Estimates for ideal, clean interfaces

We ran ML-predicted r2SCAN+rVV10 on RuAl(110)/TaN(001) (rock salt type) (remark: this method has passed no lab check, and failed one on pairs that react) and found that its interfacial work of separation is 3.61 J/m². We ran ML-predicted r2SCAN+rVV10 on the Zr$_{5}$Si$_{3}$(10$\bar{1}$0)/ZrRh$_{3}$(110) interface and found that its interfacial work of separation is 5.35 J/m².